Neural-network predictions for materials that may not exist:

Calculations on the NaZnSnSb (112̄0) surface (No. 169) with ML-r²SCAN yield an ionization potential (IP) of 3.79 eV.
Calculations on the (011) surface of BaH2 (Cmc21) with ML-r²SCAN yield an ionization potential (IP) of 4.49 eV.
With ML-r²SCAN+rVV10, we obtain for the LiCa₃SiS₃ (110) surface (No. 217) an ionization potential (IP) of 3.90 eV.
With ML-r²SCAN, we obtain for the (010) surface of BiSbO4 (Pnna) an ionization potential (IP) of 5.62 eV.
With ML-r²SCAN, we obtain for the C₃H₄N₄ (001) surface (No. 14) an ionization potential (IP) of 6.28 eV.
Calculations on the (213) facet of calcium oxide (CaO) (No. 139) with ML-r²SCAN yield an ionization potential (IP) of 3.96 eV.
With ML-r²SCAN+rVV10, we obtain for the YTaNb₂O₆ (122) surface (No. 38) an ionization potential (IP) of 3.57 eV.
Calculations on the K₂Ni₆O₇ (011) surface (No. 58) with ML-r²SCAN yield an ionization potential (IP) of 2.92 eV.
Calculations on the (101̄) facet of tungsten trioxide (WO₃) (No. 11) with ML-r²SCAN+rVV10 yield an ionization potential (IP) of 8.71 eV.
With ML-r²SCAN, we obtain for the (2-1-12) surface of LaTiSbO6 (P312) an ionization potential (IP) of 6.97 eV.
Calculations on the Rb₂PdF₄ (113) surface (No. 123) with ML-r²SCAN+rVV10 yield an ionization potential (IP) of 5.24 eV.
Calculations on the Y₂IrAlH₁₂ (101) surface (No. 122) with ML-r²SCAN yield an ionization potential (IP) of 6.11 eV.
With ML-r²SCAN, we obtain for the CdBeO₂ (001) surface (No. 14) an ionization potential (IP) of 5.85 eV.
With ML-r²SCAN+rVV10, we obtain for the Hf₂BAsO₈ (131̄) surface (No. 5) an ionization potential (IP) of 7.41 eV.
Calculations on the Ba₂HfS₄ (001) surface (No. 139) with ML-r²SCAN+rVV10 yield an ionization potential (IP) of 4.65 eV.
Calculations on the (10-1) surface of K2Rb2Zr2Ag2Te6Se3 (P21/m) with ML-r²SCAN+rVV10 yield an ionization potential (IP) of 3.70 eV.
With ML-r²SCAN+rVV10, we obtain for the BeZn₆HgS₈ (011) surface (No. 4) an ionization potential (IP) of 6.34 eV.
With ML-r²SCAN, we obtain for the K₂SnBi₂S₆ (0001) surface (No. 147) an ionization potential (IP) of 3.45 eV.
With ML-r²SCAN+rVV10, we obtain for the (010) surface of Cd2BeTe3 (Cmc21) an ionization potential (IP) of 5.51 eV.
Calculations on the ZnIn₂GeP₄ (103) surface (No. 121) with ML-r²SCAN+rVV10 yield an ionization potential (IP) of 5.39 eV.
Calculations on the (010) surface of Gd8DyAl16In7O48 (Pna21) with ML-r²SCAN (remark: 4f levels left out) yield an ionization potential (IP) of 6.18 eV.
With ML-r²SCAN, we obtain for the (110) surface of BaCaGaI7 (P2/c) an ionization potential (IP) of 6.61 eV.
Calculations on the BaSrTeO₅ (100) surface (No. 8) with ML-r²SCAN yield an ionization potential (IP) of 4.65 eV.
With ML-r²SCAN, we obtain for the AlSb(BO₃)₂ (010) surface (No. 5) an ionization potential (IP) of 7.32 eV.
With ML-r²SCAN, we obtain for the (001) surface of SrSn3O7 (P21/m) an ionization potential (IP) of 5.96 eV.
Calculations on the Cs₈Ca₃MgTe₈ (010) surface (No. 1) with ML-r²SCAN+rVV10 yield an ionization potential (IP) of 3.52 eV.
Calculations on the SrCa₃Br₈ (11̄0) surface (No. 2) with ML-r²SCAN+rVV10 yield an ionization potential (IP) of 7.12 eV.
With ML-r²SCAN+rVV10, we obtain for the Si₃C₂S₂ (001) surface (No. 115) an ionization potential (IP) of 5.21 eV.
With ML-r²SCAN, we obtain for the Na₂MnI₄ (111) surface (No. 42) an ionization potential (IP) of 6.07 eV.
With ML-r²SCAN, we obtain for the LiYS₂ (101) surface (No. 122) an ionization potential (IP) of 5.67 eV.
Calculations on the (011̄2) facet of lutetium oxide (Lu₂O₃) (No. 167) with ML-r²SCAN yield an ionization potential (IP) of 4.90 eV.
With ML-r²SCAN+rVV10, we obtain for the (010) surface of CsAuSi2Se (C2/c) an ionization potential (IP) of 3.52 eV.